Surrogate-model predictions for real and hypothetical materials (not simulated directly)

Crystal & Symmetry & Method & Result \\
\hline
Ge$_6$TeSe$_2$S$_3$ & C2/m, No. 12 & ML-r²SCAN+rVV10 & shear modulus 29.8 GPa \\
I in Ni at 750 K & - & ML-DFT (r2SCAN) & free energy of segregation to grain boundaries -1.31 eV \\